ML estimates for known or invented materials

We ran ML-DFT (r2SCAN) on triclinic NaAm(SeO4)2 (P-1) and found that its G is 26 GPa. When orthorhombic La2Y4IrAg (Amm2) is calculated with ML-DFT (r2SCAN), the G is 21 GPa. When monoclinic Cs3LaPt2BiSb3 (Pm) is calculated with ML-r2SCAN+rVV10, the G is 11 GPa. We ran ML-DFT (r2SCAN) on orthorhombic YTiCu2Ni2Pt2 (Pmmn) and found that its G is 58 GPa. We ran ML-r2SCAN+rVV10 on rhombohedral Mg2PbF6 (R3) and found that its G is 31 GPa. We ran ML-DFT (r2SCAN) on rhombohedral Nb2Sc6WN9 (R3m) and found that its G is 175 GPa. When monoclinic Li7Zn5 (C2/m) is calculated with ML-DFT (r2SCAN), the G is 20 GPa. When monoclinic La2Mn3O9 (C2/m) is calculated with ML-DFT (r2SCAN), the G is 100 GPa.